A fitted model's guesses for known or invented materials

crystal	space group	system	method	remark	result
CaNi3ZnAl	P-62m	-	ML-r2SCAN	-	estimated Eg 0.00 eV
Zn4Be3Mg2As2P4	P3m1	-	ML-HSE06	-	ion-clamped dielectric constant 10.2
IrV2Ti	P4_2/mmc	(101) face	ML-r²SCAN+rVV10	-	E_surf 3.21 J/m²
Cu2MgCaAs2	R-3m	(10-17) face	an ML model of the study of adsorption in HSE06+D4 (starting from r²SCAN+rVV10's structures)	-	E_ads of CO (HSE06+D4) -0.88 eV
ZnTe(110) with a VNi2Ga overlayer	-	-	ML-r²SCAN with HSE06 band edges	this method failed a lab check	Ec − EF at the interface 0.96 eV
SnCaGe	Cmcm	Ge_Sn–Sn_Ge double antisite, charge: 0	ML-r2SCAN	-	antisite pair formation energy (nearby sites) 0.16 eV
Ba4La2Mn9Ge3	I212121	-	ML-r2SCAN	-	estimated Eg 0.00 eV
Al4RhZr	Pmma	-	ML-r2SCAN	-	plasma energy ħω_p 3.27 eV